Estimated by a model fitted to DFT

In(101)/Ba2BiSbO6(0001) | ML-estimated r²SCAN+rVV10 (remark: this method failed a lab check: work of separation) | ideal work of separation (W_sep): 0.96 J/m^2
Rh(110)/TaRu(110) | ML-estimated r²SCAN+rVV10 | ideal work of separation (W_sep): 5.57 J/m^2
IrO2(101)/Ti3AlN(100) | ML-estimated r²SCAN+rVV10 | ideal work of separation (W_sep): 4.83 J/m^2
Er(0001)/Au(111) | ML-estimated r²SCAN+rVV10 | ideal work of separation (W_sep): 3.63 J/m^2
Pd2Si(10−11) (Fe2P type) covered by Fe(110) | ML-estimated r²SCAN+rVV10 (remark: this method has passed no lab check, and failed one on pairs that react) | separation work: 3.3 J/m^2
R-3m Y2C(0001) on P63mc BeO(11-20) | ML-estimated r²SCAN+rVV10 (remark: this method failed a lab check: work of separation) | ideal work of separation (W_sep): 1.1 J/m^2
PdF4(110)/SrZnO2(001) | ML-estimated r²SCAN+rVV10 | ideal work of separation (W_sep): 2.25 J/m^2
Mo3B2(201)/CuCrO2(1-102) | ML-estimated r²SCAN+rVV10 (remark: this method failed a lab check: work of separation) | ideal work of separation (W_sep): 1.87 J/m^2
Ti(0001)/SrSb2O6(11-20) | ML-estimated r²SCAN+rVV10 (remark: this method failed a lab check: work of separation) | ideal work of separation (W_sep): 5.21 J/m^2
Ru(10-11)/NbAu2(11-20) | ML-estimated r²SCAN+rVV10 | ideal work of separation (W_sep): 4.71 J/m^2
DyH2(111)/LaAsTe(101) | ML-estimated r²SCAN+rVV10 (remark: this method failed a lab check: work of separation) | ideal work of separation (W_sep): 0.88 J/m^2
P4/mmm TiAlN2(001) [rock salt (100)] on I4/mmm In(110) | ML-estimated r²SCAN+rVV10 | ideal work of separation (W_sep): 1.29 J/m^2
Th(100)/PtS2(0001) | ML-estimated r²SCAN+rVV10 (remark: this method failed a lab check: work of separation) | ideal work of separation (W_sep): 2.48 J/m^2
TiN(100)/NbP(101) | ML-estimated r²SCAN+rVV10 | ideal work of separation (W_sep): 1.39 J/m^2
TaSi2(10-10)/RbHoSe2(10-14) | ML-estimated r²SCAN+rVV10 (remark: this method failed a lab check: work of separation) | ideal work of separation (W_sep): 1.21 J/m^2
TiGa3(101)/ThN(100) | ML-estimated r²SCAN+rVV10 | ideal work of separation (W_sep): 1.85 J/m^2